Estimated by a model fitted to DFT

ML-predicted HSE06 gives As on Zr's site next to interstitial Cl in monoclinic ZrO2 (space group P21/c) (remark: shallow levels aren't counted) a transition level above valence band (-2/-4) of 4.79 eV.
estimated r2SCAN predicts that P on O moving with a neighbouring V_O [0] in HfO2 (space group Pca21) (polar orthorhombic) has an activation energy for migration of 2.16 eV.